## Li3CrV2O6 in C2/m
ML-r2SCAN+U results
E_form (SOC): -2.48 eV atom⁻¹